# Approximate values from a learned model for possibly hypothetical materials

We ran ML-r2SCAN on largely disordered Ca3Ni on amorphous Al2O3 (remark: a learned potential made the glass; this method failed a lab check) and found that its EWF is 3.15 eV.

When the YPt<sub>2</sub>/α-Ga<sub>2</sub>O<sub>3</sub>(0001) contact is calculated with ML-r²SCAN with HSE06 band edges (remark: this method failed a lab check), the Schottky barrier height for electrons is 0.35 eV.

When TiGaAl<sub>4</sub> (Cmc2<sub>1</sub>, orthorhombic) is calculated with ML-r2SCAN, the bulk modulus K is 101 GPa.

We ran ML-r²SCAN+rVV10 on a hexagonal tungsten carbide (10-10)/rhombohedral BiAlO<sub>3</sub>(11-20) junction (remark: this method failed a lab check) and found that its ideal work of separation is 1.87 J/m^2.

When bismuth(0001) bonded to silica(001) (α-cristobalite type) is calculated with ML-r²SCAN+rVV10 with HSE06 band edges, the Schottky barrier height for electrons is 3.04 eV.

We ran ML-r²SCAN+rVV10 with HSE06 band edges on a film of orthorhombic thorium diselenide (100) on rhombohedral aluminum fluoride (01-12) and found that its E<sub>v</sub>(film) - E<sub>v</sub>(substrate) is 6.06 eV.

When LaAl<sub>3</sub>As<sub>3</sub> (Pm-3n, cubic) is calculated with ML-r2SCAN, the formation energy from the elements is -0.58 eV/atom.

When YO_x-inserted amorphous SiO<sub>2</sub>/HfO<sub>2</sub> at a cation dose of 10.9×10¹⁴ cm⁻² is calculated with ML-r2SCAN (remark: a learned potential made the glass; this method failed a lab check; the HfO2 is largely crystalline), the gate threshold voltage shift is -0.389 V.

When the a-ZrO<sub>2</sub>/crystalline molybdenum monocarbide interface, interfacial oxygen 2 nm⁻² is calculated with ML-r2SCAN (remark: a learned potential made the glass), the work of separation with slabs frozen at the interface geometry is 3.08 J/m^2.

We ran ML-r2SCAN on V<sub>3</sub>Sb<sub>7</sub> (Im-3m, cubic) and found that its formation energy from the elements is -0.02 eV/atom.

When a monoclinic molybdenum dioxide (10-1)/cubic cadmium telluride (100) junction is calculated with ML-r²SCAN+rVV10 (remark: this method failed a lab check), the ideal work of separation is 0.47 J/m^2.

When Ce<sub>2</sub>Nd<sub>2</sub>O<sub>7</sub> (Cmcm, orthorhombic) is calculated with ML-r2SCAN, the shear modulus is 65 GPa.